These calculated values have been blurred a little, so none is exact

[approximate HSE06 hybrid DFT] 4H-silicon carbide, As_Si–Mg_Si center: binding energy (positive if they attract) (As_Si(+1) + Mg_Si(0) → As_Si–Mg_Si(+1)) = -0.1 eV